Rough figures, taken from calculations and perturbed at random

Compound & Space group & Case & Functional & Remark & Result \\
\hline
α-Al2O3 & R-3c & Ca on Al's site next to Ge on Al's site & approximate HSE06 & - & (+/0) charge transition level above the VBM 0.64 eV \\
4H-CSi & #186 & As on the Si site complexed with vanadium on the Si site & approximate HSE06 & - & (2+/+) charge transition level above the VBM 0.4 eV \\
monoclinic O₂Zr & - & Ga–Ti defect pair (Ga_Zr–Ti_Zr) & approximate HSE06 & the host may rearrange around Ga_Zr–Ti_Zr(+1) & (+/0) charge transition level above the VBM 0.32 eV \\
beta-Ga₂O₃ & - & N–H defect pair (N_O–Hᵢ) & approximate HSE06 & - & (2+/0) charge transition level above the VBM 0.66 eV \\
HfO2 & Pca21 & N on O's site next to Sr on Hf's site & approximate HSE06 & - & (+/0) charge transition level above the VBM 1.96 eV \\
O₄SiZr & #141 & Al–Y defect pair (Al_Si–Y_Zr) & approximate HSE06 & - & (-/2-) charge transition level above the VBM 0.94 eV \\
h-BN & P63/mmc & Mg on B's site next to O on N's site & approximate HSE06 & - & (0/-) charge transition level above the VBM 5.1 eV \\
GaN & - & C–C defect pair (C_Ga–C_Ga) & approximate HSE06 & - & (3+/2+) charge transition level above the VBM 0.23 eV \\
molybdenite (MoS₂) & #194 & Cl–vacancy defect pair (Cl_S–V_Mo) & approximate HSE06 & - & (-/2-) charge transition level above the VBM 0.62 eV \\
cubic Y2O3 & Ia-3 & Ge on Y's site next to interstitial O & approximate HSE06 & Ge_Y–O_i(-1) is lower with its parts further apart & (+/-) charge transition level above the VBM 2.04 eV \\
zinc-blende GaAs & F-43m & Si on Ga's site next to a vacancy of As & approximate HSE06 & Si_Ga–v_As(-1) can rearrange into a lower defect; Si_Ga–v_As(-2) can rearrange into a lower defect; Si_Ga–v_As can rearrange into a lower defect; at or just beyond a band edge in HSE06 & (-/2-) charge transition level above the VBM 1.08 eV \\
diamond cubic Si & Fd-3m & vacancy of Si next to interstitial O & approximate HSE06 & - & (0/-) charge transition level above the VBM 0.93 eV \\
beta-N₄Si₃ & - & B–Ge defect pair (B_Si–Ge_Si) & approximate HSE06 & some electrons of B_Si–Ge_Si(-3) may be the host's own & (-/3-) charge transition level above the VBM 5.09 eV \\
2H-WSe2 & P63/mmc & W vacancy & approximate HSE06 & - & (0/-) charge transition level above the VBM 0.37 eV \\
Ge & - & Al–F defect pair (Al_Ge–Fᵢ) & approximate HSE06 & - & (0/2-) charge transition level above the VBM 0.75 eV \\